Machine-learning estimates for materials that may not exist:

## interface of SrTiO3 with PbTi0.5Sn0.5O3 on a (001) KTaO3 substrate
an ML model of a dielectric-dependent hybrid+SOC results
remark: this method failed a lab check
electron barrier from the first layer into the second: 0.38 eV

## interface of SrTiO3 with CaHfO3 on a (001) Sr0.5Pb0.5HfO3 substrate
an ML model of a dielectric-dependent hybrid+SOC results
remark: this method failed a lab check
electron barrier from the first layer into the second: 2.53 eV

## interface of β-AlGaO3 with β-AlGa0.5In0.5O3 on a (001) β-Ga2O3 substrate
an ML model of a dielectric-dependent hybrid+SOC results
remark: this method failed a lab check
electron barrier from the first layer into the second: -0.75 eV

## KTa0.5Nb0.5O3/SrZr0.25Ti0.75O3 on NaSbO3(001)
an ML model of a dielectric-dependent hybrid+SOC results
remark: this method failed a lab check
electron barrier from the first layer into the second: 0.51 eV

## LaGa0.25Sc0.75O3/PbHf0.25Ti0.75O3 on GdScO3(001)
an ML model of a dielectric-dependent hybrid+SOC results
remark: this method failed a lab check
electron barrier from the first layer into the second: -2.98 eV

## interface of KSb0.5Nb0.5O3 with CaZrO3 on a (001) PbSn0.75Ti0.25O3 substrate
an ML model of a dielectric-dependent hybrid+SOC results
remark: this method failed a lab check
electron barrier from the first layer into the second: 1.68 eV

## interface of Y0.5La0.5GaO3 with NaSbO3 on a (001) SrTiO3 substrate
an ML model of a dielectric-dependent hybrid+SOC results
remark: this method failed a lab check
electron barrier from the first layer into the second: -3.29 eV

## interface of Ba0.5Pb0.5Ti0.75Ge0.25O3 with AgSbO3 on a (001) SrTiO3 substrate
an ML model of a dielectric-dependent hybrid+SOC results
remark: this method failed a lab check
electron barrier from the first layer into the second: -1.96 eV

## interface of NaNbO3 with Sr0.5Ba0.5HfO3 on a (001) KTa0.5Sb0.5O3 substrate
an ML model of a dielectric-dependent hybrid+SOC results
remark: this method failed a lab check
electron barrier from the first layer into the second: 2.34 eV

## interface of β-Ga1.25Al0.75O3 with β-Ga0.75Al1.25O3 on a (001) β-Al0.5Ga1.5O3 substrate
an ML model of a dielectric-dependent hybrid+SOC results
remark: this method failed a lab check
electron barrier from the first layer into the second: 0.48 eV

## interface of β-Ga2O3 with β-AlGaO3 on a (−201) β-Al1.25In0.5Ga0.25O3 substrate
an ML model of a dielectric-dependent hybrid+SOC results
remark: this method failed a lab check
electron barrier from the first layer into the second: 0.82 eV

## Sr0.5Ca0.5SnO3/BaZrO3 on PbTiO3(001)
an ML model of a dielectric-dependent hybrid+SOC results
remark: this method failed a lab check
electron barrier from the first layer into the second: 0.82 eV

## NaTaO3/Ba0.5Pb0.5Zr0.5Sn0.5O3 on K0.5Ag0.5TaO3(001)
an ML model of a dielectric-dependent hybrid+SOC results
remark: this method failed a lab check
electron barrier from the first layer into the second: 0.67 eV

## interface of PbGe0.75Ti0.25O3 with BiSc0.75Al0.25O3 on a (001) CaTiO3 substrate
an ML model of a dielectric-dependent hybrid+SOC results
remark: this method failed a lab check
electron barrier from the first layer into the second: 0.74 eV

## interface of BaGe0.5Ti0.5O3 with Ba0.5Sr0.5Hf0.25Ti0.75O3 on a (001) Ba0.5Pb0.5TiO3 substrate
an ML model of a dielectric-dependent hybrid+SOC results
remark: this method failed a lab check
electron barrier from the first layer into the second: -0.85 eV

## interface of YLuO3 with AgTaO3 on a (001) AgNbO3 substrate
an ML model of a dielectric-dependent hybrid+SOC results
remark: this method failed a lab check
electron barrier from the first layer into the second: -3.01 eV

## interface of SrZrO3 with Ba0.5Pb0.5Sn0.25Ti0.75O3 on a (001) BiYO3 substrate
an ML model of a dielectric-dependent hybrid+SOC results
remark: this method failed a lab check
electron barrier from the first layer into the second: -2.16 eV

## interface of SrHfO3 with LaScO3 on a (001) NdScO3 substrate
an ML model of a dielectric-dependent hybrid+SOC results
remark: this method failed a lab check
electron barrier from the first layer into the second: 0.34 eV

## PbTiO3/LaAlO3 on NdGaO3(001)
an ML model of a dielectric-dependent hybrid+SOC results
remark: this method failed a lab check
electron barrier from the first layer into the second: 1.98 eV

## interface of YScO3 with BaZrO3 on a (001) CaTiO3 substrate
an ML model of a dielectric-dependent hybrid+SOC results
remark: this method failed a lab check
electron barrier from the first layer into the second: -2.12 eV

## interface of BiScO3 with BiInO3 on a (001) Ba0.5Pb0.5Zr0.5Sn0.5O3 substrate
an ML model of a dielectric-dependent hybrid+SOC results
remark: this method failed a lab check
electron barrier from the first layer into the second: 0.14 eV

## interface of β-Al0.25In0.25Ga1.5O3 with β-Ga1.25Al0.75O3 on a (010) β-Al0.5In0.5GaO3 substrate
an ML model of a dielectric-dependent hybrid+SOC results
remark: this method failed a lab check
electron barrier from the first layer into the second: 0.67 eV

## KNbO3/PbZr0.25Sn0.75O3 on BiInO3(001)
an ML model of a dielectric-dependent hybrid+SOC results
remark: this method failed a lab check
electron barrier from the first layer into the second: 1.11 eV

## interface of LaGaO3 with Pb0.5Ba0.5TiO3 on a (001) Ba0.5Sr0.5TiO3 substrate
an ML model of a dielectric-dependent hybrid+SOC results
remark: this method failed a lab check
electron barrier from the first layer into the second: -2.12 eV